None of the values below was calculated or measured; each is a machine-learned estimate of what the named method would yield. Some random noise has been added.

The ML-r2SCAN relaxed separation work (lower of the values for leaving the impurity on the film or on the substrate) for MoN (0001) coated with Sn (100), with oxygen at a coverage of 1/3 ML at the boundary (remark: not checked against measurements) is 1.2 J/m2.
With exchange and correlation described by ML-r2SCAN+rVV10, the work of separation (relaxed separated slabs minus the joined interface, per unit area, with the impurity on its preferred side) for Ag (111)/tetragonal zirconia-type ZrO2 (001) with 5.4 atoms/nm² of oxygen between film and substrate (remark: this method failed a lab check: a work of adhesion's change between two substrates) is about 1.4 J/m2.
Based on ML-r2SCAN, the relaxed work of separation (cost per unit area of detaching the film, with the impurity on the more favourable face) for the Cu3Au (111)/Ni2Si (101) interface after the addition of 6.3e14 oxygen atoms per square centimetre (remark: not checked against measurements) is estimated at about 1.36 J/m2.
ML-r2SCAN+rVV10 puts the relaxed separation work for the Pd (111)/tetragonal zirconia-type ZrO2 (001) interface after the addition of 1.4e15 chlorine atoms per square centimetre (remark: this method failed a lab check: a work of adhesion's change between two substrates) at 0.8 J/m2.
The work of separation after relaxation that ML-r2SCAN+rVV10 assigns to an interface holding a sheet density of 5.7e14 oxygen atoms per cm² between Ru (0001) and BaO-terminated BaZrO3 (001) (remark: this method failed a lab check: a work of adhesion's change between two substrates) is 0.8 J/m2.
Method: ML-r2SCAN+rVV10; property: relaxed adhesion energy (work per area to split the interface, minimized over which surface keeps the impurity); structure: In (101) on RuSi (110) with an amount of carbon equivalent to 1.27 ML trapped beneath the film (remark: this method has passed no lab check, and failed one on pairs that react); value: 1.3 J/m2.
What does ML-r2SCAN give for the interfacial work of separation (both surfaces relaxed, impurity retained by the one that binds it more strongly) of Ag (111) deposited over 7.2 atoms of chlorine per square nanometre on B-terminated TiB2 (0001) (remark: not checked against measurements)? 0.12 J/m2.
